Task: estimate the ML-r2SCAN result for BaSr2Nb6F20 (P21/m).
Answer: electronic dielectric permittivity εel (r2SCAN meta-GGA) 3.0

Q: What does ML-HSE06 give for a native nitrogen interstitial (N_i) in As3N5 (C2/c) (remark: further charges may be stable)?
A: The transition level ε(0/+1) measured from the VBM is 1.4 eV.

Q: What does ML-PBEsol+U give for FeCo2PtO7 (P-1) (remark: without LO-TO splitting)?
A: The highest phonon wavenumber at q = 0 (without LO–TO splitting) is 683 cm⁻¹.

Q: What does ML-HSE06+D3 give for CsYMnTe3 (Cmcm)?
A: The predicted VBM–CBM gap is 2.3 eV.

Task: estimate the ML-r2SCAN+rVV10 result for CoAl(110) on NiGe(210) (MnP structure) (remark: this method failed a lab check).
Answer: work of separation (WoS) 2.8 J/m²

Task: estimate the ML-r2SCAN result for nickel niobate (P21/c).
Answer: heat of formation -2.6 eV per atom

Q: What does ML-HSE06 with spin–orbit coupling give for Al0.1875Ga0.8125N/In0.0625Al0.6875Ga0.25P on In0.0625Ga0.9375N(0001) (remark: this method failed a lab check)?
A: The valence band discontinuity ΔEv (positive if higher in the first layer) is -0.5 eV.

Task: estimate the ML-r2SCAN+rVV10 result for amorphous Ge42Si11Se47 (remark: a learned potential made the glass).
Answer: formation energy -0.1 eV per atom

Q: What does ML-r2SCAN with HSE06 band edges give for a ZrH contact on 4H-SiC(000-1) (remark: this method failed a lab check)?
A: The n-type Schottky barrier is 1.5 eV.

Task: estimate the ML-r2SCAN+rVV10 with HSE06 band edges result for ScPt3(110) on top of CrN(100) (remark: this method failed a lab check).
Answer: n-type Schottky barrier 0.5 eV

Q: What does ML-HSE06 with spin–orbit coupling give for Ga0.625In0.375As/Al0.375In0.625As (substrate: InP(110)) (remark: this method failed a lab check)?
A: The valence band discontinuity ΔEv (positive if higher in the first layer) is 0.2 eV.

Q: What does ML-HSE06 with spin–orbit coupling give for HgTe/In0.5625Al0.375Ga0.0625Sb on GaSb(001) (remark: this method failed a lab check)?
A: The conduction band discontinuity ΔEc (positive if higher in the second layer) is 0.9 eV.

Task: estimate the ML-r2SCAN result for the arsenic–oxygen anti-site defect pair in rubidium metaarsenite (Cm) (charge: 0).
Answer: total energy change on exchanging the positions of two nearby atoms 4.2 eV

Task: estimate the ML-r2SCAN+U result for Cs2MnCl2F2 (I4/mmm).
Answer: hole mass 9 m₀

Task: estimate the ML-r2SCAN result for an isolated P impurity in silver.
Answer: solution energy relative to the elemental solute 0.8 eV

Task: estimate the ML-r2SCAN+rVV10 result for a-Si0.81Zn0.19O1.81 (remark: a learned potential made the glass).
Answer: volumetric mass density 2.6 g/cm^3

Task: estimate the ML-r2SCAN+rVV10 with HSE06 band edges result for δ-NbN(100) on top of triclinic HfZrO4(001) [baddeleyite (001)] (remark: this method failed a lab check).
Answer: n-type Schottky barrier 1.1 eV

Q: What does ML-r2SCAN give for CsHgYF6 (P21)?
A: The hole mass is 7 m₀.

Q: What does ML-r2SCAN+rVV10 give for Na3AuI6 (P21/c)?
A: The compression modulus is 16 GPa.

Q: What does ML-PBEsol give for Mn2SbP (Amm2)?
A: The intrinsic resistivity at 300 K is 58 uOhm cm.

Q: What does ML-r2SCAN give for the (010) surface of EuSc2Se4 (Pnma)?
A: The surface formation energy is 0.7 J/m².

Task: estimate the ML-r2SCAN result for Ta6Fe7 mu phase.
Answer: average linear thermal expansion coefficient at 300 K 7 ppm/K

Task: estimate the ML-r2SCAN result for LaAc2ZrO (P4/mmm).
Answer: predicted VBM–CBM gap 0.0 eV

Task: estimate the ML-r2SCAN with HSE06's shift result for a-Si0.51Mg0.29Ti0.2O1.71 (remark: a learned potential made the glass; this method failed a lab check).
Answer: predicted Tauc-plot optical bandgap 4.5 eV

Task: estimate the ML-HSE06 result for a-Mg0.03Ge0.15Te0.66Se0.16 (remark: a learned potential made the glass).
Answer: predicted Eg (without band tails) 1.4 eV

Task: estimate the ML-r2SCAN+U result for Rb3In5Ga2Mo10O40 (P21/m).
Answer: hole mass 16 m₀

Q: What does ML-r2SCAN+rVV10 give for a SrAg5(0001)/CoPt(101) junction (remark: this method failed a lab check)?
A: The work of interfacial separation is 2.7 J/m².

Task: estimate the ML model of a dielectric-dependent hybrid with spin–orbit coupling result for Pb0.5Ba0.5TiO3/BiAlO3 (substrate: BiScO3(001)) (remark: this method failed a lab check).
Answer: conduction band discontinuity ΔEc (positive if higher in the second layer) 0.0 eV

Q: What does ML-r2SCAN give for NaAl2TaO6 (R3)?
A: The heat of formation is -3.0 eV per atom.

Q: What does ML-r2SCAN give for YHf2N2 (R-3m)?
A: The intrinsic resistivity at 300 K is 41 uOhm cm.

Q: What does ML-r2SCAN give for a dilute Pt solute in Ge (Fm-3m)?
A: The solution energy relative to the elemental solute is -0.4 eV.

Task: estimate the ML-r2SCAN+rVV10 with HSE06 band edges result for CaCrO4(110) covered by SiO2(001) (P41212).
Answer: valence band discontinuity ΔEv (positive if higher in the film) -0.1 eV